| Compound | Symmetry | System | Functional | Remark | Result |
|---|---|---|---|---|---|
| Co5Ga2As2 | R-3m | - | ML-r²SCAN | - | formation energy from the elements 0.0 eV/atom |
| CuPd(110) on NbB(111) (CrB structure) | - | - | ML-r²SCAN+rVV10 | this method failed a lab check | interfacial work of separation 4.0 J/m² |
| rhenium tribromide (ReBr3) | P6_3/mcm | - | ML-r²SCAN+U+rVV10 and HSE06 | - | electronic part of the relative permittivity (ε_el) 5.1 |
| BaIn2Se4 | I422 | - | ML-r²SCAN+rVV10 | - | hole effective mass 1.0 m_0 |
| Nd5Bi3 | P63/mcm | - | ML-r²SCAN+rVV10 | - | formation energy from the elements -1.0 eV/atom |
| InW/amorphous Al2O3 stack | - | - | ML-r²SCAN | a learned potential made the glass | work per unit area to separate the interface without relaxation 0.5 J/m² |
| amorphous Hf0.7In0.3O1.85 on InP | - | - | ML-r²SCAN with hybrid band edges | a learned potential made the glass; this method failed a lab check | conduction band offset (Hf0.7In0.3O1.85 relative to InP) 1.4 eV |
| LaGaO3(120)/Bi(0001) interface | - | - | ML-r²SCAN+rVV10 with HSE06 band edges | - | Schottky barrier to the conduction band 2.4 eV |
| amorphous Ge63Ti37 oxide | - | - | ML-r²SCAN+rVV10 | a learned potential made the glass | Young's modulus 60 GPa |
| K3V2O6 | I4/mmm | vacancy-mediated oxygen self-diffusion, ion charge: -2, path: the easiest | ML-HSE06 on a learned potential's paths | - | activation energy for migration 0.6 eV |
| Na8Y8In8TeSe3O40 | P2_1/c | - | ML-r²SCAN | without LO-TO splitting | highest phonon wavenumber at q = 0 (without LO–TO splitting) 783 cm^-1 |
| crystalline TiW/amorphous ZrO2 stack | - | - | ML-r²SCAN | a learned potential made the glass; this method failed a lab check | EWF 3.7 eV |